ML-r2SCAN with HSE06 band edges predicts that a Sn-site vacancy in triclinic Co₃GaS₂Sn (P1) (remark: further charges may be stable) has an E(0/-1) - E_VBM of 0.29 eV. ML-hybrid DFT (HSE06) gives a S-on-Cs antisite defect in monoclinic CsNbS₆ (Cc) (remark: further charges may be stable) an E(0/-1) - E_VBM of 0.86 eV.